Estimates from a network trained on simulations (not first-principles results):

La₃Cu₃Si in C2/m, monoclinic by ML-r2SCAN → 12 component of the elastic stiffness tensor in Voigt notation 45 GPa